compound; symmetry; theory; n(0)
Nd2Zn4Ni6Ge6O25; Pnma; ML-r2SCAN shifted to the HSE06 gap; 1.9
tetragonal Ba₂NiN₂; I4/mmm; ML-r2SCAN shifted to the HSE06 gap; 2.5
NaCaH3; Pnma; ML-r2SCAN shifted to the HSE06 gap; 1.8
orthorhombic RaSrTa₂O₇; Immm; ML-r2SCAN shifted to the HSE06 gap; 2.0
monoclinic Y₂ScCrSe₆; P2₁/c; ML-r2SCAN shifted to the HSE06 gap; 3.0
triclinic B₁₁H₅Br₅N₃; P1; ML-r2SCAN+rVV10 shifted to the HSE06 gap; 1.9
rhombohedral Mg₃Ta₄CoNi₂Bi₄O₂₂; R3̄m; ML-r2SCAN+U shifted to the HSE06 gap; 2.2
tetragonal Ca₂SrI₆; I422; ML-r2SCAN+rVV10 shifted to the HSE06 gap; 2.0
monoclinic FrGe₂H₃O₃F₂; C2; ML-r2SCAN shifted to the HSE06 gap; 1.6
triclinic S₁₆H₁₃F₆N₅O; P1; ML-r2SCAN+rVV10 shifted to the HSE06 gap; 1.9
orthorhombic Fe₃P₂O₄Br₄; Cmce; ML-r2SCAN+U+rVV10 shifted to the HSE06 gap; 1.9
triclinic BaAs₂Se₄; P1; ML-r2SCAN+rVV10 shifted to the HSE06 gap; 2.8
Al4RhCuO6; C2; ML-r2SCAN shifted to the HSE06 gap; 2.3
triclinic Ba₁₂Pr₄V₉P₃O₄₈; P1̄; ML-r2SCAN shifted to the HSE06 gap; 1.9
monoclinic CsTbCdTe₃; Cc; ML-r2SCAN+rVV10 shifted to the HSE06 gap; 2.5
triclinic In₂Te₅O₁₃; P1̄; ML-r2SCAN+rVV10 shifted to the HSE06 gap; 2.1
Cs2ReCl5F; I4mm; ML-r2SCAN+rVV10 shifted to the HSE06 gap; 1.8
tetragonal Cs₃Ca₂Cl₇; I4/mmm; ML-r2SCAN+U+rVV10 shifted to the HSE06 gap; 1.6
AcNbO2(SeO3); P63/mmc; ML-r2SCAN shifted to the HSE06 gap; 2.1
monoclinic (H₃O)Ag(HSeO₄)₂; P2₁/c; ML-r2SCAN+rVV10 shifted to the HSE06 gap; 1.7
orthorhombic Sc₂CrPuO₈; Cmmm; ML-r2SCAN shifted to the HSE06 gap; 2.5
monoclinic Sr₂Sb₃; P2₁/c; ML-r2SCAN+rVV10 shifted to the HSE06 gap; 4.1
(O2)V(Cl2)F6; P-1; ML-r2SCAN+rVV10 shifted to the HSE06 gap; 1.8
hexagonal EuYSi₄N₇; P6₃mc; ML-r2SCAN shifted to the HSE06 gap; 2.1
monoclinic La₂F₅; C2/c; ML-r2SCAN shifted to the HSE06 gap; 2.1
monoclinic V₂ZnCo₆O₁₅; C2/m; ML-r2SCAN shifted to the HSE06 gap; 2.6
monoclinic BaFe₂(TeO₃)₄; P2/c; ML-r2SCAN+U shifted to the HSE06 gap; 2.0
triclinic zinc orthoborate (Zn₃(BO₃)₂); P1̄; ML-r2SCAN+rVV10 shifted to the HSE06 gap; 1.7
orthorhombic NbWO₄; Cmmm; ML-r2SCAN+U shifted to the HSE06 gap; 2.9
orthorhombic Ag₃VSe₄; Amm2; ML-r2SCAN+rVV10 shifted to the HSE06 gap; 2.9
trigonal C₁₀H₈Br₂CuAs₂; P3; ML-r2SCAN+rVV10 shifted to the HSE06 gap; 2.0
monoclinic TlBiCuCl₆; C2; ML-r2SCAN+U+rVV10 shifted to the HSE06 gap; 2.0